{"formula": "β-(Al0.75Ga0.25)2O3/β-Al0.5In0.25Ga1.25O3 heterojunction (substrate: β-Al0.25Ga1.75O3(−201))", "xc": "an ML model of a dielectric-dependent hybrid + SOC", "remark": "this method failed a lab check", "electron barrier from the first layer into the second [eV]": -1.0}
{"formula": "Nb2GaC(0001)/hexagonal GaN(11-20) contact", "xc": "ML-r²SCAN+rVV10 with HSE06 band edges", "remark": "this method failed a lab check", "electron barrier [eV]": 0.8}
{"formula": "orthorhombic RhAu6Ga", "sg": "No. 69", "xc": "ML-DFT (r2SCAN)", "energy of formation [eV/atom]": 0.0}
{"formula": "tetragonal ZrZn2Ga", "sg": "No. 123", "case": "(001) slab", "xc": "ML-RPBE", "adsorption energy of OH by RPBE [eV]": -1.0}
{"formula": "amorphous Si88Al12 oxynitride with 30% N", "xc": "ML-DFT (r2SCAN)", "remark": "a learned potential made the glass", "formation energy [eV/atom]": -2.3}
{"formula": "Os(0001) on IrO2(100) (rutile structure)", "xc": "ML-r²SCAN+rVV10", "remark": "this method failed a lab check", "work of separation [J/m²]": 3.4}
{"formula": "monoclinic RbCaNbS4", "sg": "No. 11", "xc": "ML-hybrid DFT (HSE06)", "predicted band gap [eV]": 3.1}
{"formula": "tetragonal Dy2Cu2Sn", "sg": "No. 127", "xc": "ML-DFT (r2SCAN)", "shear modulus [GPa]": 40}